crystal & symmetry & case & theory & total energy change on exchanging the positions of two nearby atoms [eV] \\
\hline
ThVCu₂P₂Pd₂ & P2₁/m, monoclinic & thorium–palladium anti-site defect pair, charge: 0 & ML-r2SCAN & 3.0 \\
CsPaGeO5 & C2/c & Ge and Pa on each other's sites, charge: 0 & ML-r2SCAN & 2.8 \\
CaSb₂ & P2₁/m, monoclinic & antimony–calcium anti-site defect pair, charge: 0 & ML-r2SCAN+rVV10 & 1.9 \\
AlBSb₂ & Pmm2, orthorhombic & boron–antimony anti-site defect pair, charge: 0 & ML-r2SCAN & 2.1 \\
Sr5Mg24Zr6Sc21 & I-43m & Mg and Sr on each other's sites, charge: 0 & ML-r2SCAN & 0.5 \\
Zn₄OSe₃ & R3m, rhombohedral & oxygen–zinc anti-site defect pair, charge: 0 & ML-r2SCAN+rVV10 & 5.3 \\
MnPtSb & P6̄2m, hexagonal & manganese–platinum anti-site defect pair, charge: 0 & ML-r2SCAN & 0.7 \\
Hf₅Pd₄Ag & P4/mmm, tetragonal & silver–palladium anti-site defect pair, charge: 0 & ML-r2SCAN & -0.1 \\
ordered Ga₀.₈₇₅Al₀.₁₂₅As & F4̄3m, cubic & aluminum–gallium anti-site defect pair, charge: 0 & ML-r2SCAN+rVV10 & 0.0 \\
Mo₃Rh₄Sb₄ & Immm, orthorhombic & antimony–rhodium anti-site defect pair, charge: 0 & ML-r2SCAN & 2.3 \\
Cu₅Ge₂S₇ & C2, monoclinic & copper–germanium anti-site defect pair, charge: 0 & ML-r2SCAN & 1.3 \\
MoRu₃ & P6̄m2, hexagonal & ruthenium–molybdenum anti-site defect pair, charge: 0 & ML-r2SCAN & -0.4 \\
V3MoO7 & P212121 & V and Mo on each other's sites, charge: 0 & ML-r2SCAN+U & 0.7 \\
Mg₂Sc₂O₅ & R3m, rhombohedral & scandium–magnesium anti-site defect pair, charge: 0 & ML-r2SCAN & -0.3 \\
TbGeSe₃ & R3̄, rhombohedral & germanium–terbium anti-site defect pair, charge: 0 & ML-r2SCAN & 2.1 \\
Ca3Sb2 & P-3m1 & Sb and Ca on each other's sites, charge: 0 & ML-r2SCAN & 5.2 \\